A fitted model's guesses for materials that may not exist (not first-principles results):

the a-Sn$_{0.6}$Zr$_{0.4}$O$_2$/3C-SiC interface was studied in ML-r²SCAN with hybrid band edges (remark: a learned potential made the glass; this method failed a lab check), where its conduction band discontinuity (Sn$_{0.6}$Zr$_{0.4}$O$_2$ relative to 3C-SiC) equals -0.11 eV.
ML BiOI in contact with Ni(100) was studied in ML-r²SCAN+rVV10 with HSE06 band edges (remark: this method failed a lab check), where its n-SBH equals -0.52 eV.
The V$_\text{Al}^{×}$ defect in Sc$_6$Al$_4$B$_9$ (scandium aluminum boride) (space group No. 164) (Al-rich) was studied in ML-r2SCAN meta-GGA, where its E$_f$ equals 0.62 eV.
intermetallic LaMg$_6$In$_4$(11$\bar{2}$0) (space group No. 187) was studied in ML-RPBE, where its adsorption energy of atomic sulfur at the GGA-RPBE level equals -2.17 eV.